Rough figures, taken from calculations and perturbed at random

| crystal | symmetry | case | method | remark | result |
|---|---|---|---|---|---|
| Ta | Im-3m | Zn_Ta + V_Ta complex, bcc | approximate r2SCAN | - | migration enthalpy (in all three dimensions) 0.82 eV |
| TiO2 | - | Cu on interstitial sites [+2], anatase, unpaired electrons: 1 | approximate r2SCAN | - | kinetic barrier to long-range diffusion (in all three dimensions) 1.03 eV |
| Si2N2O | Cmc21 | Cr interstitial, q = +1, orthorhombic, unpaired electrons: 5 | approximate HSE06 | - | rate-limiting migration barrier (along [0 0 1]) 0.39 eV |
| CaF2 | Fm-3m | gold migration by the interstitial mechanism, fluorite-type, charge -1 | approximate HSE06 | In r2SCAN a form with the displaced host atom further from the guest, or the host further rearranged, lies up to 0.6 eV below the lowest compact form; The lowest form's or the saddle's largest moves, in the smaller cell and then in HSE06, add up to over 0.8 Å, so HSE06's value is less sure | long-range migration barrier (within the (1 1 1) plane) 0.14 eV |
| GeO2 | - | S_int with charge +2, rutile | approximate r2SCAN | - | long-range migration barrier (along [1 1 0]) 2.66 eV |
| Ir | Fm-3m | Sn hopping via vacancies, fcc, on Ir's site, paired with a vacancy of Ir | approximate r2SCAN | - | migration barrier (in all three dimensions) 2.72 eV |
| AlN | P63mc | migration of interstitial Na, wurtzite, charge +1 | approximate HSE06 | r2SCAN's barrier changed by +0.40 eV from the smaller supercell to the larger, so it may not be converged in the cell's size | activation energy for migration (within the (0 0 1) plane) 1.27 eV |
| Al2O3 | - | +3 state of Mo interstitial, corundum, unpaired electrons: 3 | approximate r2SCAN | 1 of the search's elastic bands or relaxations gave no result, which could hide a lower path | rate-limiting migration barrier (along [0 0 1]) 3.6 eV |
| GaSb | F-43m | Ti hopping via vacancies, zinc-blende, on Ga's site, paired with a vacancy of Ga, charge -2 | approximate HSE06 | - | migration barrier (in all three dimensions) 1.28 eV |
| ZrO2 | P42/nmc | F migration by the interstitial mechanism, tetragonal, charge -1 | approximate r2SCAN | With this defect the whole of the smaller supercell can distort from the tetragonal structure, and fall in r2SCAN by 0.4 eV | migration energy (in all three dimensions) 0.71 eV |
| zinc-blende BAs | - | Ta_i with charge +1 | approximate HSE06 | - | migration enthalpy (in all three dimensions) 3.34 eV |
| Ge | Fd-3m | vacancy-mediated Ga diffusion, diamond-cubic, on Ge's site, paired with a vacancy of Ge, charge -2, unpaired electrons: 1 | approximate HSE06 | The final single points moved r2SCAN's barrier by -0.14 eV, so it depends on the k-points, or on which electronic state a run finds; At the lowest form or the saddle a carrier is only weakly bound, and spreads over much of the supercell; The program warned of excitonic_instability at the lowest form or on the highest hop, so an electronic state may not be the lowest | long-range migration barrier (in all three dimensions) 0.92 eV |